Within ML-r2SCAN+U, BaCo(SeO3)2 (space group Pnma) (at 300 K) is found to have an isotopically pure lattice thermal conductivity of 1.58 W m⁻¹ K⁻¹.
GeMg₂MnO₆ (space group R3) was studied in ML-r2SCAN+U and HSE06, where its ε_inf equals 4.49.
a (101)-oriented CaCsP surface (space group P4/nmm) (from the bulk band edges) was studied in ML-HSE06 hybrid DFT, where its ionization energy equals 2.55 eV.
Within ML-r2SCAN meta-GGA, the (111) surface of Na3FeN2 (space group Ia-3) is found to have an ionization energy of 2.00 eV.
Within ML-r2SCAN meta-GGA, BeGeLi₂Te₄ (space group I-4) is found to have a shear modulus of 15.3 GPa.
Within ML-r2SCAN+rVV10 with HSE06 band edges, tellurium substituting for antimony in SbSe₃Y (space group P2₁/m) (remark: further charges may be stable) is found to have an E(0/+) - E_VBM of 0.58 eV.
Within ML-r2SCAN meta-GGA, a (11-20)-oriented AsSb₃Te₆ surface (space group R3m) is found to have a surface energy γ of 0.29 J/m².
Within ML-r2SCAN meta-GGA, Al₂Mo₆Rh₉Zn₃ (space group I4/mmm) is found to have an unscreened plasma frequency of 4.21 eV.
amorphous Nb16As84 was studied in ML-r2SCAN with HSE06's shift (remark: a learned potential made the glass; this method failed a lab check), where its predicted Tauc band gap equals 1.36 eV.
Within ML-r2SCAN+rVV10, KPPdSe₄ (space group I4/mcm) is found to have an effective mass of electrons of 0.53 m_0.
glassy Y₀.₅₈Al₀.₃₅Hf₀.₀₇O₁.₅₃₅ was studied in ML-r2SCAN+rVV10 (remark: a learned potential made the glass), where its energy of formation ΔE_f equals -3.64 eV per atom.
Within ML-r2SCAN+rVV10 with HSE06 band edges, monolayer GeS on Sn(100) (remark: this method failed a lab check) is found to have a Schottky barrier height for electrons of 1.02 eV.